Rough figures, taken from calculations and perturbed at random.

The approximate r2SCAN (Ansatz, on a learned potential's structure, grain ang: 15, mesh ang: 32, relaxed ang: 11) result for the segregation energy normalized by the number of defects of a Σ11(332) GB in Cu with interstitial C (site 1) and substitutional O (open site) is about -1.1 eV.
When the C-segregated Σ11(113) GB of Cu (2× cell, interstitial position 1) is treated with approximate r2SCAN (VASP, on a learned potential's structure, mesh ang: 32), the segregation energy normalized by the number of defects is about -0.52 eV.
The table lists the approximate r2SCAN (Ansatz) segregation energy normalized by the number of defects for a Σ5(310) grain boundary in Co with Si in hole 1 as -0.4 eV.
Estimated segregation energy normalized by the number of defects for a Σ3(111) grain boundary in W with H in hole 1 (approximate r2SCAN (Ansatz, on a learned potential's structure, coarse mesh)): -1.19 eV.
Q: What is the approximate r2SCAN (Ansatz, on a learned potential's structure, grain ang: 15, mesh ang: 32, relaxed ang: 10) segregation energy normalized by the number of defects for the Ru (11-23) grain boundary with S at interstitial site 2? A: -2.69 eV.
Next is a (21-30) grain boundary in Ru with C for its roomy atom, where approximate r2SCAN (Ansatz, on a learned potential's structure, coarse mesh) puts the segregation energy normalized by the number of defects at about 1.31 eV.
The short answer is that the approximate r2SCAN meta-GGA segregation energy normalized by the number of defects for the Σ19(116) Cu GB (variant 2) with O_i at site 1 is -0.74 eV.
The segregation energy normalized by the number of defects that approximate r2SCAN (VASP, on a learned potential's structure, mesh ang: 32, spin orbit: True) assigns to a Σ11(113) grain boundary in Ir with P for its roomy atom is -1.8 eV.
Using approximate r2SCAN meta-GGA, we find that the segregation energy normalized by the number of defects for a Σ5(210) grain boundary in Cu, second form, with C in hole 1, in a 2-fold cell is about -1.39 eV.
Question: For a Σ11(113) grain boundary in Co with Si for its tight atom, what is the segregation energy normalized by the number of defects in approximate r2SCAN meta-GGA? Answer: about 0.0 eV.
Q: What is the approximate r2SCAN meta-GGA segregation energy normalized by the number of defects for the S-doped Ru (10-12) GB (substitutional, tight site)? A: -1.97 eV.
The segregation energy normalized by the number of defects for a (11-21) grain boundary in ruthenium with sulfur occupying interstices 1 and 2 and replacing the host atom at the spacious site, according to approximate r2SCAN meta-GGA, is -2.0 eV.
Property: segregation energy normalized by the number of defects; system: the Ru (10-12) GB containing a vacancy at its loose site; approximate r2SCAN meta-GGA value: about -0.30 eV.
For the Cu Σ7(111) twist grain boundary with P substituted at the tight site, the segregation energy normalized by the number of defects expected from approximate r2SCAN meta-GGA is -0.08 eV.
This section concerns the Ru (10-11) grain boundary with C segregated to interstitial sites 1 and 3, whose segregation energy normalized by the number of defects in approximate r2SCAN meta-GGA is about 0.28 eV.
Evaluating the segregation energy normalized by the number of defects for the Cu Σ27(115) GB with interstitial C at site 1 (2× supercell) with approximate r2SCAN (VASP, on a learned potential's structure, cutoff ev: 450, mesh ang: 32) gives -0.76 eV.
